Surrogate-model predictions

Q: What does estimated r2SCAN+rVV10 give for Bi₂Se₃ (0001) grown on GaGeTe (0001)?
A: The ideal work of separation is 0.29 J/m2.

Q: What does estimated r2SCAN+rVV10 give for CdTe (110) grown on AgScO₂ (011̄2)?
A: The ideal work of separation is 0.64 J/m2.